Surrogate-model predictions

1. α-quartz silica in P3_221, trigonal, H(i)–Se(O) pair: ML-estimated HSE06 hybrid DFT pair binding energy for Se(O)^{+1} + H(i)^{+1} → (Se(O)-H(i))^{+2} (positive means attraction) -0.92 eV
2. 4H-silicon carbide, Va(Si)–Mo(Si) pair: ML-estimated HSE06 hybrid DFT pair binding energy for Mo(Si)^{0} + Va(Si)^{-1} → (Mo(Si)-Va(Si))^{-1} (positive means attraction) 1.16 eV
3. beta-silicon nitride in P6_3/m, hexagonal, Sn(Si)–As(Si) pair: estimated HSE06 hybrid DFT pair binding energy for As(Si)^{-1} + Sn(Si)^{0} → (As(Si)-Sn(Si))^{-1} (positive means attraction) 0.28 eV
4. cubic diamond (carbon), H(i)–Be(i) pair: estimated HSE06 hybrid DFT pair binding energy for Be(i)^{+1} + H(i)^{0} → (Be(i)-H(i))^{+1} (positive means attraction) 1.36 eV
5. zinc-blende boron nitride, Cr(i)–C(B) pair: surrogate HSE06 hybrid DFT pair binding energy for C(B)^{+1} + Cr(i)^{+1} → (C(B)-Cr(i))^{+2} (positive means attraction) -0.22 eV
6. monoclinic zirconia in P2_1/c, monoclinic, Si(O)–Mg(Zr) pair: ML-HSE06 hybrid DFT pair binding energy for neutral pair from neutral constituents (positive means attraction) 5.23 eV
7. ferroelectric orthorhombic hafnium oxide, Be(Hf)–Be(Hf) pair: ML-predicted HSE06 hybrid DFT pair binding energy for Be(Hf)^{0} + Be(Hf)^{0} → (Be(Hf)-Be(Hf))^{0} (positive means attraction) 2.23 eV
8. alpha-alumina, Mo(Al)–I(O) pair: ML-predicted HSE06 hybrid DFT pair binding energy for I(O)^{+1} + Mo(Al)^{+2} → (I(O)-Mo(Al))^{+3} (positive means attraction) -0.4 eV
9. w-aluminum nitride, S(N)–As(N) pair: estimated HSE06 hybrid DFT pair binding energy for neutral pair from neutral constituents (positive means attraction) 0.08 eV
10. zinc-blende gallium arsenide, P(Ga)–Mn(Ga) pair: surrogate HSE06 hybrid DFT pair binding energy for Fermi energy at the valence band edge (positive means attraction) 0.25 eV
11. diamond cubic silicon in Fd-3m, cubic, Fe(i)–F(i) pair: ML-estimated HSE06 hybrid DFT pair binding energy for F(i)^{+1} + Fe(i)^{+1} → (F(i)-Fe(i))^{+2} (positive means attraction) -0.18 eV
12. cubic yttrium oxide in Ia-3, cubic, C(O)–Al(Y) pair: ML-HSE06 hybrid DFT pair binding energy for Al(Y)^{0} + C(O)^{-1} → (Al(Y)-C(O))^{-1} (positive means attraction) 0.93 eV
13. cubic indium oxide, O(i)–Ca(In) pair: ML-predicted HSE06 hybrid DFT pair binding energy for Fermi level at the host's own trapped hole's level (positive means attraction) 1.02 eV
14. cubic cadmium telluride, P(Te)–Ba(Cd) pair: ML-predicted HSE06 hybrid DFT pair binding energy for Ba(Cd)^{0} + P(Te)^{+1} → (Ba(Cd)-P(Te))^{+1} (positive means attraction) 0.56 eV
15. HZO in Pc, monoclinic, Sr(Hf)–Re(Hf) pair, ordered alloy structure: ML-estimated HSE06 hybrid DFT pair binding energy for Re(Hf)^{+2} + Sr(Hf)^{-2} → (Re(Hf)-Sr(Hf))^{0} (positive means attraction) 0.86 eV
16. rhombohedral LaAlO3 in R-3c, Y on La's site next to interstitial Na: estimated HSE06 hybrid DFT pair binding energy for neutral pair from neutral constituents (positive means attraction) 0.14 eV
17. wurtzite GaN in P63mc, interstitial Be next to interstitial Fe: ML-estimated HSE06 hybrid DFT pair binding energy for Fermi energy at the valence band edge (positive means attraction) -1.57 eV
18. β-Ga2O3 in C2/m, Te on O's site next to interstitial Ga: ML-predicted HSE06 hybrid DFT pair binding energy for Te(O)^{0} + Ga(i)^{+3} → (Te(O)-Ga(i))^{+3} (positive means attraction) 0.47 eV
19. hafnon (hafnium silicate), Si(i)–Zr(Hf) pair: ML-HSE06 hybrid DFT pair binding energy for Zr(Hf)^{0} + Si(i)^{+2} → (Zr(Hf)-Si(i))^{+2} (positive means attraction) 0.36 eV
20. zinc-blende SiGe, Pt(Si)–Ga(Si) pair, ordered alloy structure: ML-estimated HSE06 hybrid DFT pair binding energy for Ga(Si)^{-1} + Pt(Si)^{0} → (Ga(Si)-Pt(Si))^{-1} (positive means attraction) 0.07 eV
21. Si2N2O in Cmc21, F on O's site next to S on O's site: estimated HSE06 hybrid DFT pair binding energy for F(O)^{+1} + S(O)^{0} → (F(O)-S(O))^{+1} (positive means attraction) 0.22 eV
22. tetragonal strontium titanate, Cl(i)–Ga(Ti) pair: estimated HSE06 hybrid DFT pair binding energy for Fermi energy at mid-gap (positive means attraction) 0.25 eV
23. diamond-cubic Ge in Fd-3m, interstitial Be next to interstitial Li: ML-estimated HSE06 hybrid DFT pair binding energy for Fermi energy at the valence band edge (positive means attraction) -0.26 eV
24. hexagonal lanthanum oxide, Hf(La)–Cu(La) pair: estimated HSE06 hybrid DFT pair binding energy for Cu(La)^{-2} + Hf(La)^{+1} → (Cu(La)-Hf(La))^{-1} (positive means attraction) 0.59 eV